Estimated by a model fitted to DFT

LiI(100) (Fm-3m) covered by PbF4(001) (I4/mmm) was studied in ML-estimated r2SCAN+rVV10, where its work of separation W_sep equals 0.75 J/m².
Cmcm TlI(111) on R-3 TiNb3O6(10-11) was studied in ML-estimated r2SCAN+rVV10, where its work of separation W_sep equals 0.59 J/m².
Within ML-estimated r2SCAN+rVV10, the interface between Os(0001) and Si-ended W5Si3(110) (W5Si3 structure) (remark: this method has passed no lab check, and failed one on pairs that react) is found to have a work of separation W_sep of 4.17 J/m².
TaNi3(010) (Pmmn) covered by RuB2(001) (Pmmn) was studied in ML-estimated r2SCAN+rVV10, where its work of separation W_sep equals 5.56 J/m².
GaSb(110) (F-43m) covered by TiAl3(101) (I4/mmm) was studied in ML-estimated r2SCAN+rVV10 (remark: this method failed a lab check: work of separation), where its work of separation W_sep equals 2.01 J/m².
Within ML-estimated r2SCAN+rVV10, P213 PtAl(111) on I41/amd ScVO4(100) (remark: this method failed a lab check: work of separation) is found to have a work of separation W_sep of 1.15 J/m².
YBO3(100) (Cmcm) covered by CuAl(11-2) (C2/m) was studied in ML-estimated r2SCAN+rVV10 (remark: this method failed a lab check: work of separation), where its work of separation W_sep equals 1.62 J/m².
the interface between Pd(111) and TaN(110) (rock salt structure) was studied in ML-estimated r2SCAN+rVV10 (remark: this method has passed no lab check, and failed one on pairs that react), where its work of separation W_sep equals 4.37 J/m².
Within ML-estimated r2SCAN+rVV10, W(110) (Pm-3n) covered by Cu2GeTe3(010) (Imm2) is found to have a work of separation W_sep of 2.82 J/m².
HfW2(100) (Fd-3m) covered by Ti3AlC(100) (Pm-3m) was studied in ML-estimated r2SCAN+rVV10, where its work of separation W_sep equals 4.21 J/m².
Dy2O3(110) (Ia-3) covered by Nb3Sn(110) (Pm-3n) was studied in ML-estimated r2SCAN+rVV10 (remark: this method failed a lab check: work of separation), where its work of separation W_sep equals 2.33 J/m².
Within ML-estimated r2SCAN+rVV10, IrO2(110) (P42/mnm) covered by MnIr(110) (P4/mmm) is found to have a work of separation W_sep of 3.47 J/m².
P4/mmm NbRu(101) on P4/mmm BaNb4O6(100) was studied in ML-estimated r2SCAN+rVV10, where its work of separation W_sep equals 3.65 J/m².
Tc(0001) (P63/mmc) covered by MoO2(101) (P42/mnm) was studied in ML-estimated r2SCAN+rVV10, where its work of separation W_sep equals 3.03 J/m².
Ag2SO4(011) (Fddd) covered by Cu2ZnGeSe4(001) (I-42m) was studied in ML-estimated r2SCAN+rVV10, where its work of separation W_sep equals 0.77 J/m².
Within ML-estimated r2SCAN+rVV10, F-43m AlSb(110) on Fm-3m NaBr(100) is found to have a work of separation W_sep of 0.26 J/m².
Within ML-estimated r2SCAN+rVV10, NbN(10-10) (P-6m2) covered by Mo2C(101) (Pbcn) is found to have a work of separation W_sep of 3.44 J/m².
Within ML-estimated r2SCAN+rVV10, AlO2H(100) (Pnma) covered by Nb2C(100) (Pnma) (remark: this method failed a lab check: work of separation) is found to have a work of separation W_sep of 1.05 J/m².
AuSn(0001) (P63/mmc) covered by ErMg(100) (Pm-3m) was studied in ML-estimated r2SCAN+rVV10, where its work of separation W_sep equals 3.37 J/m².
Within ML-estimated r2SCAN+rVV10, the interface between Al(001) and SrO(110) (rock salt structure) (remark: this method failed a lab check: a work of adhesion's change between two substrates) is found to have a work of separation W_sep of 1.6 J/m².
Within ML-estimated r2SCAN+rVV10, Pd7Se4(100) (P21212) covered by CuMnAs(001) (P4/nmm) is found to have a work of separation W_sep of 2.73 J/m².
Within ML-estimated r2SCAN+rVV10, Pnma Ca2Si(011) on F-43m ZrCoBi(110) is found to have a work of separation W_sep of 1.5 J/m².
Within ML-estimated r2SCAN+rVV10, Bi2Ru2O7(111) (Fd-3m) covered by IrGe4(0001) (P3121) is found to have a work of separation W_sep of 2.04 J/m².
HfO2(100) (Pca21) covered by TaON(100) (P21/c) was studied in ML-estimated r2SCAN+rVV10, where its work of separation W_sep equals 3.11 J/m².
Within ML-estimated r2SCAN+rVV10, Rh(111) (Fm-3m) covered by Co(0001) (P63/mmc) is found to have a work of separation W_sep of 4.59 J/m².
the interface between TiN(001) and Sr-ended SrSnO3(010) (orthorhombic perovskite structure) was studied in ML-estimated r2SCAN+rVV10 (remark: this method failed a lab check: a work of adhesion's change between two substrates), where its work of separation W_sep equals 1.17 J/m².
Within ML-estimated r2SCAN+rVV10, Na2Te(111) (Fm-3m) covered by SrO(100) (Fm-3m) is found to have a work of separation W_sep of 0.46 J/m².
Within ML-estimated r2SCAN+rVV10, ZnAs(001) (Pbca) covered by Au(100) (Fm-3m) (remark: this method failed a lab check: work of separation) is found to have a work of separation W_sep of 1.55 J/m².
V3Sn(100) (Pm-3n) covered by Rh2P(100) (Fm-3m) was studied in ML-estimated r2SCAN+rVV10, where its work of separation W_sep equals 4.93 J/m².
CuAlTe2(110) (I-42d) covered by Bi4Se3(0001) (R-3m) was studied in ML-estimated r2SCAN+rVV10 (remark: this method failed a lab check: work of separation), where its work of separation W_sep equals 0.28 J/m².
Within ML-estimated r2SCAN+rVV10, F-43m BeTe(110) on P63mc InN(11-20) is found to have a work of separation W_sep of 0.97 J/m².
Within ML-estimated r2SCAN+rVV10, Ru(10-10) (P63/mmc) covered by Sb2Te(0001) (P-3m1) is found to have a work of separation W_sep of 2.44 J/m².